Machine-learning estimates, not calculations

At the surrogate r2SCAN+rVV10 level, P-3m1 SnSe2(0001) on P-3m1 Ba5Nb4O15(0001) shows an ideal work of separation of 0.4 J/m^2.
At the surrogate r2SCAN+rVV10 level, the Cmcm NiB (010)/Pm3̄m YB₆ (110) interface shows an ideal work of separation of 3.1 J/m^2.
According to surrogate r2SCAN+rVV10, the I4/mmm ZrH₂ (101)/Pm3̄m ThRh₃ (111) interface has an ideal work of separation of 2.9 J/m^2.
According to surrogate r2SCAN+rVV10, the rock salt-structured LiCl (001)/CuZn (110) interface (remark: this method failed a lab check: a work of adhesion's change between two substrates) has an ideal work of separation of 0.3 J/m^2.
According to surrogate r2SCAN+rVV10, Fm-3m Pt(100) on P-31m BaSb2O6(10-12) (remark: this method failed a lab check: work of separation) has an ideal work of separation of 1.5 J/m^2.
According to surrogate r2SCAN+rVV10, Fd-3m LiGa(111) on P-3m1 CaI2(0001) (remark: this method failed a lab check: work of separation) has an ideal work of separation of 0.2 J/m^2.
At the surrogate r2SCAN+rVV10 level, the P6̄2m Pt₂Ge (101̄0)/P4₁32 Ta₃Al₂C (100) interface shows an ideal work of separation of 4.7 J/m^2.
At the surrogate r2SCAN+rVV10 level, the MnP-structured NiGe (011)/Mg (0001) interface (remark: this method has passed no lab check, and failed one on pairs that react) shows an ideal work of separation of 1.9 J/m^2.
According to surrogate r2SCAN+rVV10, the P4₂/nmc HfO₂ (101)/R3̄m RbLaO₂ (0001) interface has an ideal work of separation of 0.3 J/m^2.
At the surrogate r2SCAN+rVV10 level, the Fm3̄m NdSb (100)/Pm3̄m TmAu (100) interface shows an ideal work of separation of 1.6 J/m^2.
At the surrogate r2SCAN+rVV10 level, the P3̄m1 MgI₂ (0001)/C2/c Ta₂O₅ (100) interface shows an ideal work of separation of 0.3 J/m^2.
According to surrogate r2SCAN+rVV10, the R3̄m Ti₅Al₂C₃ (0001)/Im3̄m Cr (111) interface has an ideal work of separation of 3.4 J/m^2.
At the surrogate r2SCAN+rVV10 level, the Pbam Ru₅Si₃ (110)/P4/mmm NbIr (110) interface shows an ideal work of separation of 5.7 J/m^2.
At the surrogate r2SCAN+rVV10 level, P4/nmm ZrSiS(001) on C2/c Cu6Sn5(001) shows an ideal work of separation of 0.9 J/m^2.
At the surrogate r2SCAN+rVV10 level, I4/mmm MoSi2(101) on I4/mmm Dy2O2Te(101) (remark: this method failed a lab check: work of separation) shows an ideal work of separation of 1.3 J/m^2.
According to surrogate r2SCAN+rVV10, I4/mcm Pt3Ge(112) on P6/mmm ZrB2(10-11) has an ideal work of separation of 4.1 J/m^2.
According to surrogate r2SCAN+rVV10, the P6₃/mmc Hf (0001)/I4/mmm NbGa₃ (101) interface has an ideal work of separation of 3.6 J/m^2.
According to surrogate r2SCAN+rVV10, the Fm3̄m NiSi₂ (110)/I4̄2m Cu₂ZnGeS₄ (110) interface (remark: this method failed a lab check: work of separation) has an ideal work of separation of 0.9 J/m^2.
According to surrogate r2SCAN+rVV10, P42/n Nb3Si(100) on P4/nmm HfSiS(001) has an ideal work of separation of 2 J/m^2.
At the surrogate r2SCAN+rVV10 level, the P6₃/m Ti₃Se₄ (101̄0)/Pm3̄m Ti₃AlN (110) interface shows an ideal work of separation of 2.7 J/m^2.
At the surrogate r2SCAN+rVV10 level, Fm-3m TiN(100) on P4/nmm TaMoN(001) shows an ideal work of separation of 3.7 J/m^2.
According to surrogate r2SCAN+rVV10, the P6₃/mmc TiSe (101̄0)/C2/m Nb₆C₅ (021) interface has an ideal work of separation of 2.6 J/m^2.
At the surrogate r2SCAN+rVV10 level, the P6/mmm ZrB₂ (112̄0)/Fm3̄m TiN (100) interface shows an ideal work of separation of 2.5 J/m^2.
According to surrogate r2SCAN+rVV10, the I4̄ Cu₂ZnGeTe₄ (100)/F4̄3m CdS (100) interface has an ideal work of separation of 1.5 J/m^2.
According to surrogate r2SCAN+rVV10, Im-3m Mo(111) on P-6m2 NbN(10-11) has an ideal work of separation of 4.7 J/m^2.
At the surrogate r2SCAN+rVV10 level, the Fm3̄m ScSe (100)/Pm3̄m HoHg (100) interface shows an ideal work of separation of 1.5 J/m^2.
According to surrogate r2SCAN+rVV10, I41md NbP(101) on Immm Na2PtO2(001) (remark: this method failed a lab check: work of separation) has an ideal work of separation of 0.9 J/m^2.
According to surrogate r2SCAN+rVV10, the Pm3̄m HoRh (111)/I4/mmm Sr₄P₂O (101) interface (remark: this method failed a lab check: work of separation) has an ideal work of separation of 1.8 J/m^2.
According to surrogate r2SCAN+rVV10, the Pm3̄n Cr₃Si (110)/Pm3̄m ZrRu (100) interface has an ideal work of separation of 5.3 J/m^2.
At the surrogate r2SCAN+rVV10 level, the P4₂/mnm TaO₂ (100)/P4₂/mnm SnO₂ (101) interface (remark: this method failed a lab check: work of separation) shows an ideal work of separation of 3.6 J/m^2.
At the surrogate r2SCAN+rVV10 level, the Fm3̄m Pt (100)/Pm3̄n V₃Si (110) interface shows an ideal work of separation of 6.2 J/m^2.
According to surrogate r2SCAN+rVV10, the R3̄m NaInSe₂ (101̄4)/P4̄2₁m BaTe₃ (001) interface has an ideal work of separation of 0.3 J/m^2.